Learned estimates of DFT results for materials that may not exist (not calculations).

FeGa3 (P42/mnm), Si on Ga's site by ML-r2SCAN with HSE06 band edges (remark: further charges may be stable) => (+/0) level relative to the valence band maximum 0.9 eV
orthorhombic NSSeYZn₂ (Cmc2₁), N antisite on the Se site by ML-HSE (remark: further charges may be stable) => (+/0) level relative to the valence band maximum 0.2 eV
Na4GeO4 (P-1), N on Ge's site by ML-r2SCAN with HSE06 band edges (remark: further charges may be stable) => (+/0) level relative to the valence band maximum 2.5 eV
tetragonal LuO₄V (I4₁/a), H interstitial defect by ML-r2SCAN with HSE06 band edges (remark: further charges may be stable) => (+/0) level relative to the valence band maximum 2.8 eV